Estimates, from a fitted model

For each compound: ML-estimated band gap energy [eV]; ML-estimated volume per atom [Å^3]; ML-estimated thermal conductivity [W/(m K)]
AlSb₂NO₅ = 3.40 15.28 3.1
LiLaSe2 = 2.56 25.0 1.7
Ce₄Fe(SbS₅)₂ = 1.21 23.0 0.9
Nb₀.₉₉Ta₀.₀₁BiO₄ = 3.10 13.68 1.5
EuCu3Bi4N12 = 1.07 14.87 3.1
Sn0.92Ge0.08S = 1.16 24.4 1.0
Zn₀.₉₉Cd₀.₀₁Te = 2.26 28.2 9
GdP0.94S4F0.06 = 3.24 23.0 1.5
Ag₃B₆ClO₁₀ = 3.95 11.10 2.3
AgBO2 = 3.00 11.77 2.9
Tl₂Zn₃Se₄ = 1.97 25.0 0.8
Ba₂.₁Sr₀.₉CrN₃H₀.₂₂ = 0.64 20.8 1.4
NiSe₂O₆F₂ = 3.84 13.64 2.3
Pr₃Si₃N₇ = 3.62 13.35 4.2
Zr₂PtS₆ = 1.35 20.9 14
cubic NaRb₂LaCl₆ (Fm3̄m, No. 225) = 6.58 31.9 0.8
Nd₂Zn₂Se₂O₃ = 2.78 17.67 2.5
LaBr₂.₂₅Cl₀.₇₅ = 5.76 30.3 0.9
Al₀.₈₅N₀.₁₅B₁₂ = 1.75 7.56 26
KIn0.4Fe1.6BiO5 = 2.07 13.93 2.3
Cs₀.₉₆Rb₀.₀₄Cu₂Br₃ = 3.85 29.8 0.31
Ga₀.₁₁In₀.₈₉P = 1.50 24.8 16
Sr₁₁Yb₃P₃Au₂O₂₆ = 3.01 14.96 1.7
cubic Ho₂CdSe₂.₄S₁.₆ (Fd3̄m, No. 227) = 2.14 26.5 2.3